crystal; space group; system; functional; remark; result
monoclinic SrFeF5; No. 15; -; ML-r2SCAN+U, with HSE06's ε∞; -; static dielectric constant 7.2
(0 0 1)-oriented tetragonal Y4GeSe3 surface; No. 139; -; ML-r²SCAN; -; work function 2.73 eV
a-Ge39S14Te47; -; -; ML-r²SCAN; a learned potential made the glass; static dielectric constant 23.0
monoclinic Bi6As2S3O3; No. 11; -; ML-r2SCAN+rVV10; -; mean electron effective mass 0.28 m_e
rhombohedral Mg15P11I3Cl4; No. 160; neutral missing I atom, I-rich; ML-r²SCAN; -; formation energy 2.45 eV
tetragonal CaCdPF; No. 129; at 300 K; ML-r²SCAN; -; isotopically pure lattice thermal conductivity 2.87 W/(m K)
amorphous As43Ta36Sr11Y10 oxide; -; -; ML-r²SCAN; a learned potential made the glass; formation energy -2.64 eV/atom
Pd5B2 in contact with InAs (001); -; -; ML-r²SCAN; -; interface energy 0.56 J/m²
Na2CaHfSe4; P2/m; -; ML-GW (G0W0@r2SCAN); -; predicted band gap 2.27 eV
YSn2; Cmcm; (001) surface; ML-r²SCAN; -; work function 3.93 eV
hexagonal Ti6ZnBi; No. 187; -; ML-r²SCAN; -; phonon-limited resistivity at 300 K 106 μΩ cm
InAsP (P fraction 0.5625)/In0.5Al0.5As0.75Sb0.25 heterojunction, pseudomorphic on Al0.75Ga0.25As(001); -; -; ML-HSE06 + spin-orbit coupling; this method failed a lab check; hole barrier from the first layer into the second -0.31 eV
rhombohedral K4U4CuAg3Se12; No. 148; -; ML-r2SCAN+rVV10; -; mean lattice thermal conductivity with one isotope of each element at 300 K by the Boltzmann equation in r2SCAN 0.62 W/(m K)
P-3m1 MgBr2(0001) on Pnma YScO3(001); -; -; ML-r2SCAN+rVV10 with HSE06 band edges; -; valence offset (film less substrate) -1.95 eV
Fd-3m ZrW2(100) on P21/c Sr2B2O5(001); -; -; ML-r2SCAN+rVV10 with HSE06 band edges; this method failed a lab check; electron barrier 1.41 eV
tetragonal ZnCo2F6; No. 136; -; ML-r2SCAN+U; -; predicted band gap 3.81 eV
NiFeGe2; P21/m; -; ML-r²SCAN; -; formation energy -0.08 eV/atom
Zn0.125Mg0.875S0.8125Te0.1875/In0.5Al0.5As0.6875Sb0.3125 heterojunction, pseudomorphic on In0.625Al0.375As(110); -; -; ML-HSE06 + spin-orbit coupling; this method failed a lab check; hole barrier from the first layer into the second -1.52 eV
Li2Se3I8; P-1; -; ML-HSEsol; -; predicted band gap 1.71 eV
(0 1 0)-oriented orthorhombic YAlN2 surface; No. 33; -; ML-r²SCAN; -; surface energy 1.52 J/m2
F-43m ZnTe(110) on Pnma GdAlO3(001); -; -; ML-r2SCAN+rVV10 with HSE06 band edges; 4f levels left out; valence offset (film less substrate) 2.90 eV
orthorhombic CaHgTi2O6; No. 40; -; ML-r²SCAN; -; formation energy -2.78 eV/atom
rhombohedral BaCa6Ge; No. 160; -; ML-r²SCAN; -; plasma frequency 1.56 eV
stack with a mixed oxide of scandium (75%) and vanadium (25%) between amorphous SiO2 and amorphous HfO2; -; -; ML-r²SCAN; "a learned potential made the glass; this method failed a lab check; the HfO2 is largely crystalline"; threshold shift -0.151 V